Q: What does ML-r²SCAN+rVV10 give for EuBi<sub>3</sub>O<sub>4</sub>F<sub>4</sub> in Pmm2?
A: The c-axis hole effective mass is 6.5 m₀.

Q: What does ML-r²SCAN give for Cs<sub>3</sub>FrRe<sub>6</sub>(CN)<sub>6</sub>S<sub>8</sub> in Pmna?
A: The c-axis hole effective mass is 7.2 m₀.

Task: estimate the ML-r²SCAN+rVV10 result for Cs<sub>2</sub>NaI<sub>2</sub>F<sub>2</sub> in Cmce.
Answer: c-axis hole effective mass 4.2 m₀

Task: estimate the ML-r²SCAN+U result for MgNiHfO(PO<sub>4</sub>)<sub>2</sub> in Pnma.
Answer: c-axis hole effective mass 14.5 m₀

Q: What does ML-r²SCAN+U give for MgMnGeO<sub>4</sub> in Imma?
A: The c-axis hole effective mass is 4.4 m₀.

Q: What does ML-r²SCAN give for SrRh<sub>2</sub>O<sub>4</sub> in Pmmn?
A: The c-axis hole effective mass is 5.4 m₀.

Q: What does ML-r²SCAN give for Li<sub>2</sub>In<sub>3</sub>Ga<sub>5</sub>O<sub>14</sub> in P-1?
A: The c-axis hole effective mass is 6.7 m₀.

Task: estimate the ML-r²SCAN result for Na3Sr9Mn3As8 in R-3m.
Answer: c-axis hole effective mass 3.9 m₀

Task: estimate the ML-r²SCAN+U result for Cs<sub>6</sub>Ga<sub>3</sub>Fe<sub>4</sub>Ag<sub>2</sub>BO<sub>16</sub> in P-3m1.
Answer: c-axis hole effective mass 12.9 m₀

Task: estimate the ML-r²SCAN result for NaK<sub>3</sub>Mo<sub>2</sub>O<sub>8</sub> in P-3m1.
Answer: c-axis hole effective mass 7.0 m₀

Q: What does ML-r²SCAN give for CdLaUO<sub>6</sub> in P-31c?
A: The c-axis hole effective mass is 2.74 m₀.

Task: estimate the ML-r²SCAN+rVV10 result for SnGeS<sub>4</sub> in C2/m.
Answer: c-axis hole effective mass 0.89 m₀

Q: What does ML-r²SCAN give for CaZnSbH in P3m1?
A: The c-axis hole effective mass is 1.19 m₀.

Task: estimate the ML-r²SCAN result for SrSmGa3O7 in Cmm2.
Answer: c-axis hole effective mass 4.5 m₀

Q: What does ML-r²SCAN give for Sr<sub>2</sub>AlRuO<sub>6</sub> in R-3m?
A: The c-axis hole effective mass is 6.8 m₀.

Q: What does ML-r²SCAN+rVV10 give for Cs<sub>2</sub>Na<sub>2</sub>TiS<sub>4</sub> in P4<sub>2</sub>/mcm?
A: The c-axis hole effective mass is 2.12 m₀.